Machine-learning estimates, not calculations

[ML-HSE06] zinc-blende BN, Zr_B-Be_i pair: binding energy (positive if they attract) (Fermi level at the valence band's top) = -0.76 eV
[ML-HSE06] 3C-SiC, Mg on C's site next to P on Si's site: binding energy with pair and constituents neutral = 2.67 eV
[ML-estimated HSE06] hexagonal La2O3, C_La-Re_La complex: fixed-charge binding energy for C_La(+1) + Re_La(0) → C_La–Re_La(+1) = 1.15 eV
[ML-HSE06] zinc-blende InP (space group F-43m), As on In's site next to interstitial Cu: fixed-charge binding energy (q = +2) = -0.14 eV
[ML-estimated HSE06] c-Si, single Pd atom replacing Si and P on the Si sublattice on neighbouring sites: binding energy for E_F pinned at the valence band's top = 0.14 eV
[ML-estimated HSE06] wurtzite GaN (space group P63mc), complex of a Ge atom occupying a Ga site and an O_i interstitial: binding energy when E_F lies at the conduction band's bottom = 0.89 eV
[ML-predicted HSE06] wurtzite AlN, complex of Sc in place of one Al atom and Zr at an Al site: binding energy evaluated at the valence band's top = 0.01 eV
[estimated HSE06] diamond-cubic Ge, nearest-neighbour configuration of Sb on the Ge sublattice and interstitial C: reaction energy gain for Sb_Ge(+1) + C_i(0) → Sb_Ge–C_i(+1) = 0.24 eV